Machine-learning estimates, not calculations

A C–Zr defect pair (C_Si–Zr_Si) in HfSiO4 (hafnium(IV) silicate) [I4_1/amd] was studied in ML-predicted DFT-HSE06, where its association energy (> 0 is attractive) for (C_Si-Zr_Si)^{+1} from C_Si^{+1} + Zr_Si^{0} equals 0.62 eV. Within ML-estimated DFT-HSE06, a Ti–W defect pair (Ti_Hf–W_Hf) in HfZrO4 (hafnium zirconate) [Pc] (alloy with ordered site occupancy) is found to have an association energy (> 0 is attractive) for (Ti_Hf-W_Hf)^{+4} from Ti_Hf^{+2} + W_Hf^{+2} of -0.16 eV. Within ML-DFT-HSE06, a Ta–Li defect pair (Ta_Hf–Li_i) in monoclinic hafnium(IV) oxide [P2_1/c] is found to have an association energy (> 0 is attractive) for (Ta_Hf-Li_i)^{-1} from Ta_Hf^{-1} + Li_i^{0} of 0.42 eV. Within estimated DFT-HSE06, a Zr–C defect pair (Zr_Si–C_i) in low quartz (silicon(IV) oxide) is found to have an association energy (> 0 is attractive) for (Zr_Si-C_i)^{-2} from Zr_Si^{0} + C_i^{-2} of 1.37 eV.